Machine-learning estimates, not calculations

Crystal  Functional  Remark  Work of separation [J/m²]
P-6m2 MoP(0001) on Cmce Ga(001)  surrogate r²SCAN+rVV10  -  4
Fm-3m Cs2ZrCl6(100) on Aea2 Si2CN4(100)  surrogate r²SCAN+rVV10  -  0.2
RbTbSe₂(10-14)/Sr₂Ge(010) stack  surrogate r²SCAN+rVV10  -  0.8
Ti(10-10)/Ba₃SnO(111) stack  surrogate r²SCAN+rVV10  -  2.3
RuB₂(110)/Ni₃Se₂(10-11) stack  surrogate r²SCAN+rVV10  -  1.9
hexagonal BN(0001)/ZnGeO₃(0001) stack  surrogate r²SCAN+rVV10  -  0.5
MgTiO₃(0001)/AlPO₄(0001) stack  surrogate r²SCAN+rVV10  -  2.7
AuSn₄(010)/BiO₂(11-1) stack  surrogate r²SCAN+rVV10  this method failed a lab check: work of separation  1.4
Ni₃Sn₄(001)/Cu₂CdSiTe₄(001) stack  surrogate r²SCAN+rVV10  this method failed a lab check: work of separation  0.9
A15 W(111)/Ho(10-11) stack  surrogate r²SCAN+rVV10  -  4.1
TiAl₃(101)/FeAl₆(001) stack  surrogate r²SCAN+rVV10  -  3.2
Fe₂B(001)/Bi₂Ru₂O₇(100) stack  surrogate r²SCAN+rVV10  -  2.4
TiRu(110)/hexagonal MoTe₂(0001) stack  surrogate r²SCAN+rVV10  this method failed a lab check: work of separation  1.7
ZnCN₂(110)/SrAs(10-10) stack  surrogate r²SCAN+rVV10  -  0.9
YGa₂(10-11)/AgGaSe₂(110) stack  surrogate r²SCAN+rVV10  this method failed a lab check: work of separation  1.3
SrCl₂(111)/GaAsO₄(0001) stack  surrogate r²SCAN+rVV10  -  1